## LuN (No. 225)
ML-hybrid DFT (HSE06) results
predicted band gap: 0.9 eV

## Ti2P2Te (P-3m1)
ML-hybrid DFT (HSE06) results
predicted band gap: 0.0 eV

## CaCdGeMg2PSb3 (No. 9)
an ML model of an optimally tuned hybrid with spin-orbit coupling results
predicted band gap: 1.0 eV

## high-temperature clinopyroxene CrLiO6Si2
ML-hybrid DFT (HSE06) results
predicted band gap: 5.1 eV